Approximate values: calculated results with some random noise added.

The approximate DFT (r2SCAN) number for the energy on the substitutional site in the fifth atomic layer of Si relative to the main interface site of B replacing Ge or Si at the interface between Si₀.₅Ge₀.₅ and the Si(110) substrate (1.19 x 10^14 cm^-2) (remark: the alloy is an ordered stand-in) is 0.23 eV.
The energy on the Si site in the first atomic layer of Si₀.₅Ge₀.₅ relative to the main interface site that approximate DFT (r2SCAN) assigns to B replacing Ge or Si at the interface between Si₀.₅Ge₀.₅ and the Si(001) substrate (1.69 x 10^14 cm^-2) (remark: the alloy is an ordered stand-in) is -0.01 eV.
The ΔE (substituting for Si in Si atomic layer 3, relative to the main interface site) for Zn in place of Ge or Si at the interface of Si0.5Ge0.5 on Si(001) (1.69×10¹⁴ per cm²) (remark: the alloy is an ordered stand-in), according to approximate DFT (r2SCAN), is about 0.4 eV.
The approximate DFT (r2SCAN) energy of the Ga-site substitutional defect in the fourth atomic layer on the GaAs side, relative to the primary interface site for In in place of Al or Ga at the interface of AlAs on GaAs(001) (1.56×10¹⁴ per cm²) is about 0.10 eV.
For reference, the approximate DFT (r2SCAN) energy of an interstitial in Si away from the interface, relative to the main interface site for Cu as an interstitial at the interface of Si0.75Ge0.25 on Si(110) (1.19×10¹⁴ per cm²) (remark: the alloy is an ordered stand-in) is 0.05 eV.
Approximate hybrid DFT (HSE06) | substitutional O on the P site at the In₀.₅Al₀.₅P/In₀.₅Ga₀.₅P(001) interface (1.55 x 10^14 cm^-2) | dopant energy on the P sublattice deep inside In₀.₅Al₀.₅P, relative to the primary interface site | 0.03 eV
In approximate DFT (r2SCAN), the dopant energy on the Ge sublattice deep inside Si₀.₇₅Ge₀.₂₅, relative to the primary interface site associated with S replacing Ge or Si at the interface between Si₀.₇₅Ge₀.₂₅ and the Si(110) substrate (1.19 x 10^14 cm^-2) (remark: the alloy is an ordered stand-in) is about -0.08 eV.
Approximate DFT (r2SCAN) energy on the Si site in the first atomic layer of Si₀.₅Ge₀.₅ relative to the main interface site for Zn in place of Ge or Si at the interface of Si0.5Ge0.5 on Si(111) (1.95×10¹⁴ per cm²) (remark: the alloy is an ordered stand-in): about 0.0 eV.
We report the approximate hybrid DFT (HSE06) ΔE vs. main interface site (Ga site, 3rd atomic layer of GaN) for Zn_Al or Zn_Ga at the AlN/GaN(0001) interface (2.85 x 10^14 cm^-2) as about -0.02 eV.
For reference, the approximate DFT (r2SCAN) energy on the Si site in the first atomic layer of Si₀.₅Ge₀.₅ relative to the main interface site for Mg in place of Ge or Si at the interface of Si0.5Ge0.5 on Ge(001) (1.55×10¹⁴ per cm²) (remark: the alloy is an ordered stand-in) is 0.2 eV.
What does approximate hybrid DFT (HSE06) give for the dopant energy on the Ge sublattice deep inside Si₀.₅Ge₀.₅, relative to the primary interface site of Bi replacing Ge or Si at the interface between Si₀.₅Ge₀.₅ and the Si(111) substrate (1.95 x 10^14 cm^-2) (remark: the alloy is an ordered stand-in)? 0.07 eV.
Question: For B incorporated on Ge or Si sites at the boundary between the Ge layer and the underlying Si(111) (1.95 x 10^14 cm^-2), what is the relative energy (Ge site in the 2nd Ge atomic layer vs. main interface site) in approximate DFT (r2SCAN)? Answer: about 0.00 eV.
When B_Al or B_Ga at the Al₀.₂₅Ga₀.₇₅N/GaN(0001) interface (2.85 x 10^14 cm^-2) is treated with approximate hybrid DFT (HSE06), the energy for Al-site substitution in the second Al₀.₂₅Ga₀.₇₅N atomic layer with respect to the main interfacial site is -0.01 eV.
For reference, the approximate hybrid DFT (HSE06) ΔE (main interface site → interstitial site in bulk GaAs) for F_i at the AlAs/GaAs(001) heterointerface (1.56 x 10^14 cm^-2) is 0.85 eV.
Using approximate DFT (r2SCAN), we find that the dopant energy on the Ge sublattice deep inside Si₀.₇₅Ge₀.₂₅, relative to the primary interface site for As replacing Ge or Si at the interface between Si₀.₇₅Ge₀.₂₅ and the Si(110) substrate (1.19 x 10^14 cm^-2) (remark: the alloy is an ordered stand-in) is about 0.0 eV.
Using approximate DFT (r2SCAN), we find that the dopant energy on the Ga sublattice deep inside GaN, relative to the primary interface site for Zn_Ga or Zn_In at the In₀.₂₅Ga₀.₇₅N/GaN(0001) interface (2.85 x 10^14 cm^-2) is 0.09 eV.
The approximate hybrid DFT (HSE06) data give the energy on the In site in the first atomic layer of In₀.₅Ga₀.₅P relative to the main interface site for Al_Ga or Al_In at the In₀.₅Ga₀.₅P/GaAs(001) interface (1.56 x 10^14 cm^-2) as -0.04 eV.
The approximate DFT (r2SCAN) number for the ΔE (replacing P in InP atomic layer 6, with respect to the main interface site) of Bi_As or Bi_P at the In₀.₅Ga₀.₅As/InP(001) interface (1.43 x 10^14 cm^-2) is about 0.1 eV.
